Task: estimate the ML-r2SCAN+rVV10 result for orthorhombic Nb2B3 (111) on tetragonal Ba2ZnN2 (110) (remark: this method failed a lab check).
Answer: separation work 1.90 J m⁻²

Q: What does ML-r2SCAN give for the TcZr (110) surface (Pm-3m)?
A: The work function Φ is 4.27 eV.